crystal & functional & remark & result \\
\hline
junction between In$_{0.5}$Al$_{0.125}$Ga$_{0.375}$As and GaP$_{1-x}$Sb$_x$ (x = 0.5625) on Zn$_{0.575}$Cd$_{0.425}$Se(110) & ML-HSE06 + spin-orbit coupling & this method failed a lab check & ΔE$_v$ (In$_{0.5}$Al$_{0.125}$Ga$_{0.375}$As relative to GaP$_{0.4375}$Sb$_{0.5625}$) -0.39 eV \\
ZnTe/Hg0.0625Cd0.9375Te on CdTe(001) & ML-HSE06 + spin-orbit coupling & this method failed a lab check & ΔE$_v$ (ZnTe relative to Hg$_{0.0625}$Cd$_{0.9375}$Te) 0.16 eV \\